Rough figures, taken from calculations and perturbed at random

bixbyite scandia, Si-on-Sc substitution neighboring a N-on-O substitution
functional: approximate HSE06
transition level above valence band (+5/+4): 1.01 eV

InGaZnO4 (P2/m), vacancy of In next to interstitial H, an ordered alloy
functional: approximate HSE06
remark: v_In–H_i(+2) can rearrange into a lower defect; the host may rearrange around v_In–H_i(+2); the host may rearrange around v_In(0)
binding energy (positive if they attract) (v_In(0) + H_i(+1) + h⁺ → v_In–H_i(+2)): 1.65 eV

GaN (gallium nitride), Sc-on-Ga substitution neighboring a Mn-on-Ga substitution
functional: approximate HSE06
binding energy (positive if they attract) (Mn_Ga(-1) + Sc_Ga(0) → Mn_Ga–Sc_Ga(-1)): 0.24 eV

orthorhombic disilicon dinitride oxide, migration of the Ag interstitial, singly positive
functional: approximate r²SCAN
migration barrier (along [0 0 1]): 0.54 eV

MgO (magnesium oxide), migration of the Cr interstitial, singly positive, unpaired electrons: 5
functional: approximate r²SCAN
migration barrier (in all three dimensions): 0.02 eV

bulk 2H-molybdenum disulphide, migration of the C interstitial, net charge 0
functional: approximate r²SCAN
migration barrier (within the (0 0 1) plane): 2.26 eV

InP (indium phosphide), missing P atom neighboring a Se-on-P substitution
functional: approximate HSE06
remark: at or just beyond a band edge in HSE06
transition level below conduction band (+4/+2): 1.06 eV

beta-gallium(III) oxide (C2/m), Be-on-Ga substitution neighboring an Al-on-Ga substitution
functional: approximate HSE06
binding energy (positive if they attract) (Al_Ga(0) + Be_Ga(0) → Al_Ga–Be_Ga(0)): -0.09 eV

alpha-quartz silica, Cu in an interstitial position neighboring a Ge-on-Si substitution
functional: approximate HSE06
binding energy (positive if they attract) (Ge_Si(0) + Cu_i(+1) → Ge_Si–Cu_i(+1)): -0.04 eV

HfZrO4 (HZO) (Pc), missing Zr atom neighboring a missing O atom, ordered alloy phase
functional: approximate HSE06
remark: the host may rearrange around v_O–v_Zr(+1); the host may rearrange around v_O–v_Zr(0)
transition level above valence band (+1/0): 1.08 eV

AlN (aluminum nitride), migration of the Si interstitial, net charge 0
functional: approximate HSE06
migration barrier (within the (0 0 1) plane): 0.96 eV

alpha-Al2O3 (R-3c), Ga on Al's site next to Si on Al's site
functional: approximate HSE06
remark: some electrons of Ga_Al–Si_Al(-3) may be the host's own
transition level above valence band (-1/-3): 7.27 eV

Si (silicon), Cr in an interstitial position neighboring an In substitutional
functional: approximate HSE06
binding energy (positive if they attract) (between neutral defects): 1.49 eV

cuprite copper(I) oxide, N-on-O substitution neighboring a N-on-O substitution
functional: approximate HSE06
binding energy (positive if they attract) (N_O(-1) + N_O(0) → N_O–N_O(-1)): 0.29 eV

polar orthorhombic hafnia, migration of the B interstitial, triply positive
functional: approximate r²SCAN
migration barrier (along [0 0 1]): 0.87 eV

alpha-quartz germania (P3_121), N-on-O substitution neighboring an Al-on-Ge substitution
functional: approximate HSE06
transition level above valence band (0/-1): 2.63 eV

monoclinic ZrO2 (P21/c), F on O's site next to La on Zr's site
functional: approximate HSE06
binding energy (positive if they attract) (Fermi level at the conduction band's bottom): 0.37 eV

anatase titanium dioxide, diffusion of the S_O-v_O complex, doubly positive
functional: approximate r²SCAN
migration barrier (in all three dimensions): 1.83 eV

cubic boron arsenide (F-43m), Si-on-As substitution neighboring a Be-on-B substitution
functional: approximate HSE06
transition level above valence band (0/-1): 0.34 eV

ordered zinc blende SiGe, migration of the Sn interstitial, net charge 0
functional: approximate r²SCAN
migration barrier (in all three dimensions): 1.31 eV

3C-silicon carbide, migration of the S interstitial, doubly positive
functional: approximate r²SCAN
migration barrier (in all three dimensions): 2.41 eV

In2O3 (Ia-3), Ca migration by the vacancy mechanism, bixbyite, on In's site, paired with a vacancy of In, charge -4
functional: approximate r²SCAN
remark: The guest and the vacancy have formal charges of one sign, so they may repel, and be kept together only by the definition
migration barrier (in all three dimensions): 2.29 eV

C (Fd-3m), Ge on C's site next to Mg on C's site
functional: approximate HSE06
binding energy (positive if they attract) (Ge_C(0) + Mg_C(-2) → Ge_C–Mg_C(-2)): -1.9 eV

ordered zinc blende GaInAs2, migration of the B interstitial, singly positive
functional: approximate HSE06
migration barrier (within the (0 0 1) plane): 1.13 eV